These calculated values have been blurred a little, so none is exact.

System: F on O's site next to N on O's site in HfZrO4 (Pc, an ordered alloy) (remark: the host may rearrange around F_O–N_O(+6); F_O–N_O(+6) may not be converged; the host may rearrange around N_O(+5); N_O(+5) may not be converged); functional: approximate hybrid DFT (HSE06); E_bind ((F_O-N_O)^{6+} formed from F_O^{+} + N_O^{5+}, energy released on pairing): about -0.91 eV.
Q: What is the approximate PBE0 E_bind ((La_Hf-Mg_Hf)^{+} formed from La_Hf^{0} + Mg_Hf^{+}, energy released on pairing) for a La-on-Hf substitution complexed with a Mg-on-Hf substitution in orthorhombic hafnium dioxide (HfO2) (Pca21) (remark: the host may rearrange around La_Hf–Mg_Hf(+1); the host may rearrange around Mg_Hf(+1))? A: 0.63 eV.
Evaluating the E_bind ((Zr_Sc-H_i)^{2-} formed from Zr_Sc^{-} + H_i^{-}, energy released on pairing) for a Zr-on-Sc substitution complexed with a H interstitial defect in C-type scandium(III) oxide with approximate hybrid DFT (HSE06) gives 0.29 eV.
What does approximate hybrid DFT (HSE06) give for the E_bind ((C_As-V_B)^{-} formed from C_As^{-} + V_B^{0}, energy released on pairing) of C on As's site next to a vacancy of B in cubic BAs (F-43m)? about 0.1 eV.
For a C-on-N substitution complexed with a H interstitial defect in beta-silicon nitride (P63/m), the approximate hybrid DFT (HSE06) E_bind ((C_N-H_i)^{2-} formed from C_N^{-} + H_i^{-}, energy released on pairing) is about -0.31 eV.
For the E_bind ((La_Hf-Y_Zr)^{0} formed from La_Hf^{+} + Y_Zr^{-}, energy released on pairing) of a La-on-Hf substitution complexed with an Y-on-Zr substitution in monoclinic ordered Hf0.5Zr0.5O2 (Pc, an ordered alloy) (remark: the host may rearrange around La_Hf(+1)), approximate PBE0 yields about 0.46 eV.
Based on approximate hybrid DFT (HSE06), the E_bind ((F_O-V_O)^{+} formed from F_O^{+} + V_O^{0}, energy released on pairing) for F on O's site next to a vacancy of O in rutile GeO2 (P42/mnm) is estimated at 0.47 eV.
Checked the approximate hybrid DFT (HSE06) E_bind (EF = Ev + Eg/2, energy released on pairing) for an Y-on-Al substitution complexed with a Zr-on-Al substitution in aluminum nitride (AlN) and got 0.10 eV.
As for an O vacancy complexed with an O vacancy in theta-aluminium oxide, the E_bind (EF = Ev + Eg/2, energy released on pairing) with approximate hybrid DFT (HSE06) comes out at 0.46 eV.
Result for an In-on-Ga substitution complexed with a Si-on-As substitution in gallium(III) arsenide (GaAs), approximate DFT (r2SCAN) level, E_bind ((In_Ga-Si_As)^{-} formed from In_Ga^{0} + Si_As^{-}, energy released on pairing): about -0.29 eV.
